Ag0.5K0.5NbO3/lanthanum scandate heterojunction, (001) orientation, at the in-plane lattice constant of SrTiO3 by an ML model of a dielectric-dependent hybrid + SOC (remark: this method failed a lab check) → Ev(K0.5Ag0.5NbO3) - Ev(LaScO3) 0.41 eV
Au2As (Fm-3m), neutral vacant Au site (VAu), Au-rich growth conditions by ML-DFT (r2SCAN) → formation energy 0.24 eV
amorphous SiO2/HfO2 with a mixed-oxide dipole layer (75% Ho, 25% Lu) by ML-DFT (r2SCAN) (remark: a learned potential made the glass; this method failed a lab check; the HfO2 is largely crystalline) → shift in threshold voltage -0.314 V
indium phosphide/AlP0.375As0.625 heterojunction, (110) orientation, at the in-plane lattice constant of AlAs by ML-HSE06 + SOC (remark: this method failed a lab check) → Ec(AlAs0.625P0.375) - Ec(InP) 0.18 eV
Fd-3m zinc gallate (110) covered by I4/mcm tribarium silicate (112) by ML-r²SCAN+rVV10 with HSE06 band edges → Ev(Ba3SiO5) - Ev(ZnGa2O4) 2.47 eV
K2As2O6 (Cmcm) by ML-r²SCAN+rVV10 → elastic shear modulus 18.5 GPa
Hf2ON2 (P1), S on the N site (SN) by ML-hybrid DFT (HSE06) (remark: further charges may be stable) → ε(+/0) − Ev 3.14 eV
Hf12Ge4PdPt (P-62m) by ML-DFT (r2SCAN) → plasma energy 3.16 eV
ErCuSe2 (P3m1), (0001)-oriented surface, from the bulk band edges by ML-hybrid DFT (HSE06) (remark: 4f levels left out) → valence band maximum below the vacuum level 5.38 eV
a-Si0.5La0.45Ti0.05O1.021N0.503 by ML-DFT (r2SCAN) (remark: a learned potential made the glass) → formation energy E_f -2.67 eV per atom
La4Gd4Tl2Cu9Ni2 (P-43m) by ML-DFT (r2SCAN) → elastic shear modulus 25.5 GPa
barium fluoride (Pnma), K on the Ba site (KBa) by ML-r²SCAN with HSE06 band edges (remark: further charges may be stable) → ε(0/-) − Ev 2.16 eV
ZrRuSi on ZnO(10-10) by ML-r²SCAN with HSE06 band edges (remark: this method failed a lab check) → n-SBH -0.17 eV
ZrB2 on Ge(001) by ML-r²SCAN with HSE06 band edges (remark: this method failed a lab check) → n-SBH 0.52 eV
ordered Mg0.75Zn0.25Te (P-4m2), vacant Te site (VTe) by ML-hybrid DFT (HSE06) (remark: further charges may be stable) → ε(0/-) − Ev 2.48 eV
LiAgPd10Se4 (P-6c2) by ML-DFT (r2SCAN) → bulk resistivity at room temperature 79 μΩ·cm
TiPt3 on InAs(110) by ML-DFT (r2SCAN) → interfacial energy per unit area (γ_int) 0.83 J/m^2
NaSbS2(SH)2 (C2/m) by ML-hybrid DFT (HSE06) → predicted bandgap energy 2.23 eV
CaAg6F8 (R-3) by ML-r²SCAN+rVV10 (remark: without LO-TO splitting) → ω_max(Γ) 400 cm-1
Cs3Ge8Si15 (Pm-3n), (111)-oriented surface by ML-DFT (r2SCAN) → E_surf 0.77 J/m^2
TbY3O6 (C2/c) by ML-r²SCAN, quasi-harmonic to first order → direction-averaged linear expansion coefficient αL(300 K) computed with the r2SCAN functional 7.0 10⁻⁶/K
ZrTi2In2B9 (P6/mmm), B hopping between interstitial positions, path: the easiest by ML-r²SCAN on a learned potential's paths → diffusion barrier 0.89 eV
SrTiO3/CaSnO3 on NdScO3(001) by an ML model of a dielectric-dependent hybrid + SOC (remark: this method failed a lab check) → Ev(SrTiO3) - Ev(CaSnO3) 1.11 eV
MnTa3O6 (C2/m) by ML-hybrid DFT (HSE06) → predicted bandgap energy 0.05 eV
Er4Hf7Ga6 (Im-3m) by ML-DFT (r2SCAN) → bulk resistivity at room temperature 118 μΩ·cm
Fe68Nb17Si6P9 amorphous alloy by ML-DFT (r2SCAN) (remark: a learned potential made the glass) → ρ 7.49 g/cm^3
amorphous Zr65P17Si11Hf7 oxide by ML-r²SCAN+rVV10 (remark: a learned potential made the glass) → Young's modulus (Y) 106 GPa
Mg(0001) on YB6(111) (calcium hexaboride structure) by ML-r²SCAN+rVV10 (remark: this method failed a lab check) → work of interfacial separation per unit area 1.27 J/m^2
Fm-3m titanium nitride (100) on top of Fm-3m barium selenide (100) by ML-r²SCAN+rVV10 with HSE06 band edges (remark: this method failed a lab check) → n-SBH 0.38 eV
amorphous Zr54Ti36P10 oxide by ML-r²SCAN with HSE06's shift (remark: a learned potential made the glass; this method failed a lab check) → predicted Tauc-plot optical bandgap 4.34 eV
C2/m arsenic telluride (001) covered by P6_3mc cadmium selenide (10-10) by ML-r²SCAN+rVV10 with HSE06 band edges → Ev(CdSe) - Ev(As2Te3) -0.82 eV
a-Si0.72Al0.28O0.78N0.72 by ML-r²SCAN+rVV10 (remark: a learned potential made the glass) → ρ 2.85 g/cm^3